Estimated by a model fitted to DFT

estimated HSE06 predicts that the Na interstitial as a nearest neighbour of a single Si vacancy in diamond cubic Si in Fd-3m has a binding energy (positive if they attract) (Fermi level at mid-gap) of 0.87 eV.